Surrogate-model predictions

Within ML-r2SCAN+rVV10, cubic PbSe(100) with a fcc Th(111) overlayer (remark: this method failed a lab check: work of separation) is found to have a work of separation of 1.93 J/m².
D03 Fe3Al(100) with a body-centered tetragonal In(001) overlayer was studied in ML-r2SCAN+rVV10, where its work of separation equals 2.34 J/m².
Re(0001) on B-ended TiB2(0001) (aluminium diboride structure) was studied in ML-r2SCAN+rVV10 (remark: this method has passed no lab check, and failed one on pairs that react), where its work of separation equals 5.52 J/m².
hexagonal MoSe2(0001) with a hexagonal BaAg5(10-10) overlayer was studied in ML-r2SCAN+rVV10 (remark: this method failed a lab check: work of separation), where its work of separation equals 0.89 J/m².
cubic LaSe(100) with a tetragonal Mo5Si3(100) overlayer was studied in ML-r2SCAN+rVV10, where its work of separation equals 2.32 J/m².
Within ML-r2SCAN+rVV10, tetragonal BiOBr(001) with a rhombohedral SmSI(0001) overlayer is found to have a work of separation of 0.17 J/m².
Within ML-r2SCAN+rVV10, orthorhombic Nb2C(011) with an orthorhombic Cu2SnTe3(010) overlayer is found to have a work of separation of 1.88 J/m².
rhombohedral CrI3(0001) with a tetragonal NbAs(001) overlayer was studied in ML-r2SCAN+rVV10 (remark: this method failed a lab check: work of separation), where its work of separation equals 1.57 J/m².
Within ML-r2SCAN+rVV10, hexagonal KSnAs(10-10) with a hexagonal NbN(10-10) overlayer (remark: this method failed a lab check: work of separation) is found to have a work of separation of 1.05 J/m².
Within ML-r2SCAN+rVV10, tetragonal CoPt(100) with a fcc Al(100) overlayer is found to have a work of separation of 4.58 J/m².
hexagonal Ti5Si3(10-10) with a D022 NbGa3(001) overlayer was studied in ML-r2SCAN+rVV10, where its work of separation equals 3.61 J/m².
TiO2(100) [P42/mnm] with a rock-salt NdTe(100) overlayer was studied in ML-r2SCAN+rVV10 (remark: this method failed a lab check: work of separation), where its work of separation equals 1.31 J/m².
cubic PtAl(100) with a fcc Cu(100) overlayer was studied in ML-r2SCAN+rVV10, where its work of separation equals 3.16 J/m².
hexagonal Ta4AlC3(0001) with a Td-TaIrTe4(001) overlayer was studied in ML-r2SCAN+rVV10, where its work of separation equals 1.55 J/m².
Within ML-r2SCAN+rVV10, Pm-3m PrHg(110) on R-3m KHoS2(0001) (remark: this method failed a lab check: work of separation) is found to have a work of separation of 0.24 J/m².
P-3m1 PtTe2(0001) on R-3m RbHoO2(0001) was studied in ML-r2SCAN+rVV10 (remark: this method failed a lab check: work of separation), where its work of separation equals 0.3 J/m².
1T-PdTe2(0001) with a hexagonal Be(10-11) overlayer was studied in ML-r2SCAN+rVV10, where its work of separation equals 1.23 J/m².
Cmcm ZrSi2(001) on Pnma Mg2SiO4(100) was studied in ML-r2SCAN+rVV10 (remark: this method failed a lab check: work of separation), where its work of separation equals 0.92 J/m².
Within ML-r2SCAN+rVV10, I4/mmm La2BiO2(103) on Cmcm ZrSi2(010) is found to have a work of separation of 1.82 J/m².
Within ML-r2SCAN+rVV10, tetragonal CaHI(001) with a grossite CaAl4O7(110) overlayer is found to have a work of separation of 0.28 J/m².
P-3m1 SiTe2(0001) on P4/mmm MnPt(110) was studied in ML-r2SCAN+rVV10, where its work of separation equals 1.8 J/m².
Within ML-r2SCAN+rVV10, orthorhombic Cr3C2(101) with a rhombohedral Y2C(0001) overlayer is found to have a work of separation of 3.47 J/m².
Within ML-r2SCAN+rVV10, Fm-3m Al(111) on Fm-3m KF(100) (remark: this method failed a lab check: work of separation) is found to have a work of separation of 0.32 J/m².
Within ML-r2SCAN+rVV10, orthorhombic TiGe2(111) with a fcc Pt(111) overlayer is found to have a work of separation of 3.63 J/m².